ML-DFT (r2SCAN) gives K2GaAlO4 (space group P-3m1) a vibrational free energy F$_{vib}$ at T = 600 K of -51 meV atom⁻¹.

ML-DFT (r2SCAN) gives KVO$_{2}$ (space group P6$_{3}$/mmc, No. 194) a vibrational free energy F$_{vib}$ at T = 600 K of -53 meV atom⁻¹.

ML-r²SCAN+rVV10 predicts that CsInS$_{2}$ (space group I4/m, No. 87) has a vibrational free energy F$_{vib}$ at T = 600 K of -200 meV atom⁻¹.

ML-DFT (r2SCAN) gives Li$_{4}$TlFe$_{3}$Si$_{2}$O$_{12}$ (space group P1, No. 1) a vibrational free energy F$_{vib}$ at T = 600 K of -25 meV atom⁻¹.

ML-DFT (r2SCAN) predicts that LaNbO$_{4}$ (space group C2/c, No. 15) has a vibrational free energy F$_{vib}$ at T = 600 K of -62 meV atom⁻¹.

ML-r²SCAN+rVV10 predicts that Mg$_{2}$SeF$_{2}$ (space group R-3m, No. 166) has a vibrational free energy F$_{vib}$ at T = 600 K of -94 meV atom⁻¹.

ML-DFT (r2SCAN) predicts that Zn$_{3}$InBiO$_{6}$ (space group R3m, No. 160) has a vibrational free energy F$_{vib}$ at T = 600 K of -81 meV atom⁻¹.

ML-r²SCAN+rVV10 gives InSiF$_{3}$ (space group C2/m, No. 12) a vibrational free energy F$_{vib}$ at T = 600 K of -127 meV atom⁻¹.

ML-r²SCAN+U gives Zn2FeHgRh15O27 (space group Cm) a vibrational free energy F$_{vib}$ at T = 600 K of -32 meV atom⁻¹.

ML-DFT (r2SCAN) predicts that Sr9Sn3N2 (space group P-3m1) has a vibrational free energy F$_{vib}$ at T = 600 K of -209 meV atom⁻¹.

ML-DFT (r2SCAN) predicts that ordered Cd$_{0.5}$Zn$_{0.5}$S (space group Cm, No. 8) has a vibrational free energy F$_{vib}$ at T = 600 K of -151 meV atom⁻¹.

ML-DFT (r2SCAN) predicts that ordered TaSn$_{0.5}$Ge$_{0.5}$F$_{7}$ (space group P2$_{1}$/m, No. 11) has a vibrational free energy F$_{vib}$ at T = 600 K of -109 meV atom⁻¹.